A machine-learned model estimated all of the following values to approximate the stated functional; they are not calculations or measurements. Some random noise has been added.

The estimated HSE06 value of the pair binding energy for a single C atom replacing Ti in the first coordination shell of one S atom in place of a host O atom in anatase TiO2 (remark: all defects neutral) is 1.2 eV.
Next is Ta at an interstitial site in the first coordination shell of the Ta-on-Al substitution in Al2O3 (R-3c) (remark: all defects neutral), where estimated HSE06 puts the defect-pair binding energy at 2.0 eV.
Next is Ta at a site normally held by Al and one Fe atom in an interstitial position on neighbouring sites in Al2O3 (R-3c), where estimated HSE06 puts the neutral-state binding energy at 0.14 eV.
[estimated HSE06] The pair stabilization energy (energy saved by combining two neutral defects into a neutral complex) for one H atom in place of a host F atom and As on the F sublattice in adjacent positions in the fluorite CaF2 lattice is about 1.7 eV.
For the nearest-neighbour configuration of the Na_Ca substitutional defect and the B_i defect in CaF2, the pair binding strength (energy by which the neutral pair lies below its separate neutral constituents) at the estimated HSE06 level of theory is 7.2 eV.
As for the nearest-neighbour pair of a single Pd interstitial and H at an interstitial site in CeO2, the defect binding energy (pair and separate parts all uncharged, positive means bound) with estimated HSE06 comes out at 1.4 eV.
The entry for Bi at a site normally held by Mo paired with Ga substituting for Te at nearest-neighbour distance in monolayer MoTe2 records the estimated HSE06 neutral binding energy (referenced to the two isolated neutral defects, positive if pairing is favoured) as 1.09 eV.
For the nearest-neighbour configuration of a single B interstitial and a single Au interstitial in zinc-blende ZnS, the pair binding strength (energy by which the neutral pair lies below its separate neutral constituents) expected from estimated HSE06 is 2.7 eV.
For reference, the estimated HSE06 neutral binding energy (referenced to the two isolated neutral defects, positive if pairing is favoured) for Cu substituting for Zn and Sr occupying one Zn site side by side in wurtzite ZnO is 0.8 eV.
For an interstitial Pd atom and O occupying one As site on neighbouring sites in InGaAs2 (remark: all defects neutral), the pair binding energy expected from estimated HSE06 is about 0.8 eV.
The estimated HSE06 prediction for the neutral-pair binding energy (positive when the pair is more stable than its separate neutral parts) of the 1NN complex of an interstitial Zr atom with Br on the Se sublattice in bulk 2H-WSe2 is 0.2 eV.
At the estimated HSE06 level, the defect-pair binding energy for Co substituting for Zn directly beside the Zn_i defect in zinc-blende ZnS (remark: all defects neutral) is 1.5 eV.
With estimated HSE06, the pair dissociation energy (energy needed to split the neutral pair into isolated neutral defects) for the nearest-neighbour pair of substitutional Na on the Zn site and Ta at an interstitial site in ZnTe is about 2.6 eV.
The pair binding energy (neutral charge states, negative if unbound) that estimated HSE06 assigns to a pair of adjacent defects in In0.5Ga0.5As, with In and Ga in alternate (001) planes (the real alloy is mostly random) comprising Ru on the Ga sublattice and Ca substituting for In is about 0.5 eV.
[estimated HSE06] The association energy (energy released on pairing, with all species neutral) for P on the As sublattice and a single Hf atom replacing Al side by side in zinc-blende AlAs is 0.6 eV.
